# Machine-learning estimates for known or invented materials (not simulated directly)

1. Tc2CdCaSb2S6O6 (space group No. 166): ML-r²SCAN formation energy -1.22 eV/atom
2. Sr6AlIr2O12 (space group C2/m): ML-r²SCAN formation energy -2.51 eV/atom
3. Ti4GePbI3Br3 (space group No. 65): ML-r²SCAN formation energy -0.97 eV/atom
4. TiGaScO5 (space group No. 14): ML-r²SCAN formation energy -3.09 eV/atom
5. Rh4InSc8Mg7 (space group No. 9): ML-r²SCAN formation energy -0.46 eV/atom
6. TiKO2I (space group No. 148): ML-r²SCAN formation energy -2.52 eV/atom
7. Au2SbSe3 (space group P1): ML-r2SCAN+rVV10 formation energy -0.09 eV/atom
8. Ca3Si2N2 (space group No. 65): ML-HSE06 formation energy -0.83 eV/atom
9. Pb2CaO4 (space group No. 174): ML-HSE06 formation energy -1.48 eV/atom
10. PbCaF4 (space group No. 123): ML-r2SCAN+rVV10 formation energy -3.44 eV/atom
11. NaY3Al9 (space group P-1): ML-r²SCAN formation energy -0.38 eV/atom
12. Fe15Y5Nd2Si4 (space group No. 123): ML-r²SCAN formation energy -0.21 eV/atom
13. Ca2LaRh (space group Cmcm): ML-r²SCAN formation energy -0.35 eV/atom
14. Zn4Ag5Mg (space group No. 123): ML-r²SCAN formation energy -0.08 eV/atom
15. Zn2MgTi3 (space group No. 11): ML-r²SCAN formation energy -0.13 eV/atom
16. YZr2N3 (space group P-3m1): ML-r²SCAN formation energy -1.96 eV/atom